Machine-learning estimates, not calculations

Calculations on Al on the Sn sublattice next to one Si atom in place of a host Sn atom in litharge-type SnO with estimated HSE06 yield a Fermi-level-dependent binding energy at mid-gap of 0.11 eV.

With ML-predicted HSE06, we obtain for a Ca_Zr substitution next to phosphorus substituting for zirconium in monoclinic ZrO2 a binding energy (Fermi level at the conduction band's bottom) of -0.48 eV.

Calculations on a single P atom replacing C directly beside the C vacancy in 4H-SiC with ML-predicted HSE06 (remark: shallow levels aren't counted) yield a ε(+3/+1) − E_V of 1.09 eV.

With ML-estimated r2SCAN, we obtain for the O_C-V_C pair, q = 0 in C (Fd-3m) (diamond-cubic) an energy barrier for diffusion (excluding formation) of 6.32 eV.

Calculations on F_Al bound to a nearest-neighbour Al vacancy in Al (Fm-3m) (fcc) with ML-predicted r2SCAN yield a migration enthalpy of 1.05 eV.

Calculations on the nearest-neighbour pair of a single K atom replacing Al and N at an interstitial site in wurtzite AlN with ML-predicted HSE06 yield a binding energy (positive if they attract) (K_Al(-2) + N_i(+1) → K_Al–N_i(-1)) of 2.18 eV.

Calculations on a Cr atom at an interstitial site next to interstitial O in monoclinic HfO2 with surrogate HSE06 (remark: shallow levels aren't counted) yield a location of ε(+2/+1) above the valence band edge of 2.09 eV.

Calculations on Ga at an O site beside a Fe atom occupying an Al site in theta-Al2O3 with ML-predicted HSE06 yield a reaction energy gain for Fe_Al(-1) + Ga_O(-1) → Fe_Al–Ga_O(-2) of 0.24 eV.

With ML-estimated r2SCAN, we obtain for interstitial vanadium diffusion in Ga2O3 (C2/m, #12) (β-phase, 4+ charge state) a migration barrier of 0.94 eV.

Calculations on Ca at a Ga site next to Ta at a Ga site in zinc-blende GaAs with surrogate HSE06 yield a complex binding energy for total charge -1 of 0.08 eV.

Calculations on interstitial Te in the 0 charge state in SiO2 (α-quartz) with surrogate HSE06 yield a diffusion barrier of 0.53 eV.

Calculations on Sn in place of one Si atom next to a Li_i interstitial in Si2N2O (Cmc21) with ML-estimated HSE06 (remark: shallow levels aren't counted) yield a -1/-3 ionization level above the VBM of 6.46 eV.

Calculations on the nearest-neighbour pair of a single K interstitial and the Mn_Zn substitutional defect in wurtzite ZnO with ML-estimated HSE06 yield a defect-pair binding energy for Mn_Zn(+1) + K_i(+1) → Mn_Zn–K_i(+2) of -0.34 eV.

With estimated HSE06, we obtain for Zn in place of one Ga atom beside Cu on the Ga site in wurtzite GaN (P63mc) (remark: shallow levels aren't counted) a position of the -2/-3 level above the VBM of 2.4 eV.

Calculations on a nearest-neighbor pair of I at a N site and F substituting for N in bulk hexagonal BN with ML-predicted HSE06 (remark: shallow levels aren't counted) yield a +4/+2 level relative to the VBM of 1.17 eV.

With surrogate HSE06, we obtain for the V_S-O_i pair in bulk 2H-MoS2 an association energy for v_S(0) + O_i(0) → v_S–O_i(0) of 1.15 eV.

Calculations on the nearest-neighbour configuration of the Sb_Si substitutional defect and interstitial Li in diamond cubic Si (Fd-3m) with ML-predicted HSE06 yield a pair binding energy (Sb_Si(+1) + Li_i(+1) + 2 e⁻ → Sb_Si–Li_i(0)) of -0.1 eV.

With ML-r2SCAN, we obtain for Al atom at an interstitial site, q = -1 in SiGe (F-43m) (ordered zinc-blende) a migration energy of 1.04 eV.

Calculations on the Cd_La-Mg_La complex in hexagonal La2O3 with ML-predicted HSE06 (remark: shallow levels aren't counted) yield a thermodynamic +1/0 level above the valence band of 0.76 eV.

Calculations on the interstitial Pd atom in charge state +2 in LaAlO3 (rhombohedral) with surrogate r2SCAN yield a migration barrier of 2.24 eV.

With ML-HSE06, we obtain for the Ca-on-Si substitution immediately neighbouring Lu at a site normally held by Zr in ZrSiO4 (I41/amd) an energy released by the reaction Ca_Si(+2) + Lu_Zr(0) → Ca_Si–Lu_Zr(+2) of 0.51 eV.

With estimated r2SCAN, we obtain for O-site P with an adjacent O vacancy in charge state +1 in SrTiO3 (I4/mcm) (tetragonal) a migration enthalpy of 1.28 eV.

With surrogate r2SCAN, we obtain for interstitial Ru diffusion in InP (F-43m) (zinc-blende, charge +4) a long-range migration barrier of 1.93 eV.

Calculations on F(i) [+1] in TiO2 (P42/mnm) (rutile) with ML-HSE06 yield a kinetic barrier to long-range diffusion of 1.97 eV.